calcium zinc germanide (Ca2Zn6Ge3) in No. 189, neutral Ge monovacancy (VGe), Ge-rich
functional: ML-DFT (r2SCAN)
defect formation energy: 1.69 eV